# Machine-learning estimates for possibly hypothetical materials (not simulated directly)

ZrSiS/MoTe2 monolayer | ML-r2SCAN+rVV10 with HSE06 band edges (remark: this method failed a lab check) | n-type barrier height 1.06 eV
Pt(110)/phosphorene monolayer | ML-r2SCAN+rVV10 with HSE06 band edges (remark: this method failed a lab check) | n-type barrier height 0.42 eV
Pt(111)/PdSe2 monolayer | ML-r2SCAN+rVV10 with HSE06 band edges (remark: this method failed a lab check) | n-type barrier height 1.05 eV
HfN(100)/SnS monolayer | ML-r2SCAN+rVV10 with HSE06 band edges (remark: this method failed a lab check) | n-type barrier height 0.52 eV
Pt(100)/ZrSe3 monolayer | ML-r2SCAN+rVV10 with HSE06 band edges (remark: this method failed a lab check) | n-type barrier height 0.27 eV
Nb(100)/MoSSe monolayer (S side down) | ML-r2SCAN+rVV10 with HSE06 band edges (remark: this method failed a lab check) | n-type barrier height 0.85 eV
monolayer BiOI on graphite | ML-r2SCAN+rVV10 with HSE06 band edges (remark: this method failed a lab check) | n-type barrier height -0.15 eV
Cd(0001)/HfS2 monolayer | ML-r2SCAN+rVV10 with HSE06 band edges (remark: this method failed a lab check) | n-type barrier height 0.23 eV
monolayer WSi2N4 on AuAl2(111) | ML-r2SCAN+rVV10 with HSE06 band edges (remark: this method failed a lab check) | n-type barrier height 0.97 eV
TiTe2/MoSSe monolayer (S side down) | ML-r2SCAN+rVV10 with HSE06 band edges (remark: this method failed a lab check) | n-type barrier height 0.63 eV
Ga(010)/HfS2 monolayer | ML-r2SCAN+rVV10 with HSE06 band edges (remark: this method failed a lab check) | n-type barrier height 0.30 eV
Ir(111)/MoSSe monolayer (Se side down) | ML-r2SCAN+rVV10 with HSE06 band edges (remark: this method failed a lab check) | n-type barrier height 1.02 eV
Cu3Au(111)/ZrNCl monolayer | ML-r2SCAN+rVV10 with HSE06 band edges (remark: this method failed a lab check) | n-type barrier height 0.23 eV
Cu(100)/WSSe monolayer (S side down) | ML-r2SCAN+rVV10 with HSE06 band edges (remark: this method failed a lab check) | n-type barrier height 0.50 eV
monolayer PdSe2 on PtTe2 | ML-r2SCAN+rVV10 with HSE06 band edges (remark: this method failed a lab check) | n-type barrier height 0.77 eV
Mg(0001)/SnS monolayer | ML-r2SCAN+rVV10 with HSE06 band edges (remark: this method failed a lab check) | n-type barrier height 0.65 eV
Cd(0001)/GaTe monolayer | ML-r2SCAN+rVV10 with HSE06 band edges (remark: this method failed a lab check) | n-type barrier height 0.36 eV
Tl(10-10)/WSSe monolayer (Se side down) | ML-r2SCAN+rVV10 with HSE06 band edges (remark: this method failed a lab check) | n-type barrier height 0.59 eV
As(01-12)/PtTe2 monolayer | ML-r2SCAN+rVV10 with HSE06 band edges (remark: this method failed a lab check) | n-type barrier height 0.56 eV
Tl(0001)/ZrSe2 monolayer | ML-r2SCAN+rVV10 with HSE06 band edges (remark: this method failed a lab check) | n-type barrier height 0.21 eV
Mo(110)/BiOCl monolayer | ML-r2SCAN+rVV10 with HSE06 band edges (remark: this method failed a lab check) | n-type barrier height -0.43 eV
NiTe2/SnS2 monolayer | ML-r2SCAN+rVV10 with HSE06 band edges (remark: this method failed a lab check) | n-type barrier height 0.25 eV
monolayer ZrSe2 on Ta(110) | ML-r2SCAN+rVV10 with HSE06 band edges (remark: this method failed a lab check) | n-type barrier height 0.41 eV
In(001)/PtTe2 monolayer | ML-r2SCAN+rVV10 with HSE06 band edges (remark: this method failed a lab check) | n-type barrier height 0.67 eV